According to ML-r²SCAN+D3, amorphous gallium-tellurium-selenium (21 at.% Ga, 7 at.% Te and 72 at.% Se) (remark: a learned potential made the glass) has a formation energy per atom (ΔEf) of -0.23 eV/atom. According to ML-r²SCAN, As₂O₇Th (space group P3̄, no. 147) has a hole effective mass of 6.3 m0.